Formula; Symmetry; Theory; ħω_p [eV]
Rh₂IrSi; Fm3̄m, No. 225; ML-r2SCAN meta-GGA; 6.1
Pd₈AuGa₂; Immm, No. 71; ML-r2SCAN meta-GGA; 4.4
TiIr₆Zn₅; Cmmm, No. 65; ML-r2SCAN meta-GGA; 5.8
YSc₄Pd₅; P4/mmm, No. 123; ML-r2SCAN meta-GGA; 5.6
Lu2CoZnSb; P4/mmm; ML-r2SCAN+rVV10; 3.4
LaSrRhAs; Amm2; ML-r2SCAN+rVV10; 2.5
La₇Sc₂Ga₃Cu₁₄Si₈Os₄; Pm, No. 6; ML-r2SCAN meta-GGA; 2.3
Sr₄PdSn; P4/mmm, No. 123; ML-r2SCAN meta-GGA; 2.4
Mo₂Ir₂PtSi₅; Imm2, No. 44; ML-r2SCAN meta-GGA; 3.0
Ni₇AlSi₂; I4̄m2, No. 119; ML-r2SCAN meta-GGA; 4.1
Ni₃PdN; Imma, No. 74; ML-r2SCAN meta-GGA; 3.2
Ti₄Mo₂Ge₃N₃; P3̄m1, No. 164; ML-r2SCAN meta-GGA; 4.1